Compound, Symmetry, System, Theory, Remark, Result
"CoAl–Si(100) interface, with interfacial S", -, -, ML-r2SCAN meta-GGA, -, interfacial energy 0.85 J/m²
H18C21N4O10, "R3c, #161", -, ML-r2SCAN meta-GGA, -, clamped-ion permittivity ε∞ computed with the r2SCAN functional 2.82
Zr3In–c-BN(110) interface, -, -, ML-r2SCAN with HSE06 band edges, this method failed a lab check, Ec − EF at the interface 3.24 eV
crystalline W3AlC4 on amorphous Al2O3, -, -, ML-r2SCAN meta-GGA, a learned potential made the glass, work per unit area to separate the interface without relaxation 1.39 J/m²
Zr3Cu4Si2 on AlN(10-10), -, -, ML-r2SCAN with HSE06 band edges, this method failed a lab check, Ec − EF at the interface 2.46 eV
copper tungsten sulfide, "I-42m, #121", rhenium substituting for tungsten, ML-HSE06 hybrid DFT, further charges may be stable, (-/0) CTL above the VBM 1.98 eV
Ti6ON2, P-31m, -, ML-r2SCAN meta-GGA, -, Drude plasma frequency 2.90 eV
Mg6MnN5, P63/mcm, -, ML-r2SCAN meta-GGA, -, average linear thermal expansivity at T = 300 K 8.7 ppm/°C
Sn8Ge2Se3S8, "P4/mbm, #127", -, ML-r2SCAN+rVV10, -, formation enthalpy -0.38 eV atom⁻¹
NaLi3Zr4Cu4Te12, "I-4, #82", vacant sodium site, ML-HSE06 hybrid DFT, further charges may be stable, (-/0) CTL above the VBM 0.06 eV
Sc3Pt3Zn, "Cmcm, #63", -, ML-r2SCAN meta-GGA, -, rigidity modulus 37.4 GPa
BaDyFe4O7, "P21, #4", "(201) face, from the bulk band edges", ML-r2SCAN+U, 4f levels left out, valence band maximum below the vacuum level 4.35 eV
H in Al at 600 K, -, -, ML-r2SCAN meta-GGA, -, grain boundary segregation free energy -0.19 eV
AlAsTe, "Pca21, #29", -, ML-r2SCAN meta-GGA, -, bulk modulus K 41.4 GPa
Li3Fe3Te2O16, P1, -, ML-r2SCAN+U, -, electron band mass 6.1 m_e
LaSiBO5, P31, Be on B's site, ML-HSE06 hybrid DFT, further charges may be stable, (-/0) CTL above the VBM 0.96 eV
Hf4AuSiC2, "P-6m2, #187", -, ML-r2SCAN meta-GGA, -, average linear thermal expansivity at T = 300 K 7.4 ppm/°C
Lu3W on amorphous SiO2, -, -, ML-r2SCAN meta-GGA, a learned potential made the glass, work per unit area to separate the interface without relaxation 3.20 J/m²
Er2Sn2O7, Fd-3m, "neutral Sn vacancy, Sn-rich", ML-r2SCAN meta-GGA, -, E_form 10.96 eV
amorphous Fe0.53Co0.3Al0.17, -, -, ML-r2SCAN meta-GGA, a learned potential made the glass, density (d) 7.17 g/cm3
CdMo3S4, "P-1, #2", vacant sulfur site, ML-r2SCAN with HSE06 band edges, further charges may be stable, (-/0) CTL above the VBM 0.99 eV
"amorphous lanthanum gallium oxynitride (Ga/(La+Ga) = 0.37, N/(N+O) = 0.4)", -, -, ML-r2SCAN meta-GGA, a learned potential made the glass, ΔE_form -2.20 eV atom⁻¹
ScPoO4, "C2/m, #12", "(001) face, from the bulk band edges", ML-r2SCAN meta-GGA, -, valence band maximum below the vacuum level 6.01 eV
Na2Mo2O7, Cmc21, -, ML-r2SCANh, -, static relative permittivity 27.8
Mn4B6O13, "I-43m, #217", "neutral vacant oxygen site, O-rich growth conditions", ML-r2SCAN meta-GGA, -, E_form 6.09 eV
"β-Ga2O3/β-Al0.75In0.5Ga0.75O3 heterojunction, (010) orientation, at the in-plane lattice constant of β-AlGaO3", -, -, an ML model of a dielectric-dependent hybrid + spin-orbit coupling, this method failed a lab check, conduction band offset (β-Al0.75In0.5Ga0.75O3 relative to β-Ga2O3) -0.13 eV
BaAu2GaGe, I-4m2, -, ML-r2SCAN meta-GGA, -, rigidity modulus 21.8 GPa
AlSi2C4N9, "I-4, #82", -, ML-r2SCAN and r2SCAN+rVV10, -, ε∞ 2.85
SrSb2P2, "I4/mmm, #139", -, ML-r2SCAN meta-GGA, -, average linear thermal expansivity at T = 300 K 20.0 ppm/°C
AgZn2AlS4, "I-42m, #121", (001) face, ML-r2SCAN meta-GGA, -, surface energy σ 0.62 J/m²
β-Al0.25Sc0.25Ga1.5Se3/β-In0.25Ga1.75O3 on β-Ga2O3(−201), -, -, an ML model of a dielectric-dependent hybrid + spin-orbit coupling, this method failed a lab check, valence band offset (β-Al0.25Sc0.25Ga1.5Se3 relative to β-In0.25Ga1.75O3) 0.16 eV
Pa2BSe, "P63/mmc, #194", -, ML-r2SCAN meta-GGA, -, Drude plasma frequency calculated with r2SCAN 2.79 eV